Machine-learning estimates for real and hypothetical materials (not calculations)

* ZnZrN2 (P3m1): ML-DFT-r2SCAN hole eff. mass (ab plane) 0.50 m_0
* AgNiCoF6 (P-31c): ML-r²SCAN+U hole eff. mass (ab plane) 6.3 m_0
* Mg2HfSnO6 (R3): ML-DFT-r2SCAN hole eff. mass (ab plane) 5.1 m_0
* Ag3LiPb3O8 (R-3m): ML-DFT-r2SCAN hole eff. mass (ab plane) 1.93 m_0
* CsAgGeBr6 (P312): ML-DFT-r2SCAN hole eff. mass (ab plane) 7.9 m_0
* Ca2In2S5 (P-3m1): ML-r²SCAN+rVV10 hole eff. mass (ab plane) 1.13 m_0
* RbBe2Ga6Bi11Cl32 (R-3): ML-r²SCAN+rVV10 hole eff. mass (ab plane) 10.4 m_0
* Rb2BaTe2O7 (I4/mmm): ML-DFT-r2SCAN hole eff. mass (ab plane) 0.59 m_0
* Ga9PdO13 (P-6c2): ML-DFT-r2SCAN hole eff. mass (ab plane) 6.4 m_0
* TmRbTe2O8 (I-4): ML-DFT-r2SCAN hole eff. mass (ab plane) 6.8 m_0
* AgMgRhF6 (P-31c): ML-DFT-r2SCAN hole eff. mass (ab plane) 8.1 m_0
* CaNi2(SbO4)2 (R-3): ML-r²SCAN+U hole eff. mass (ab plane) 6.6 m_0
* KAgIn2Br8 (P-3): ML-r²SCAN+rVV10 hole eff. mass (ab plane) 3.4 m_0
* Cs2MgSe2 (I4/mmm): ML-r²SCAN+U+rVV10 hole eff. mass (ab plane) 2.08 m_0
* FrNaPo (P4/nmm): ML-r²SCAN+rVV10 hole eff. mass (ab plane) 1.19 m_0
* Ba3GdRhO6 (R-3c): ML-DFT-r2SCAN hole eff. mass (ab plane) 7.9 m_0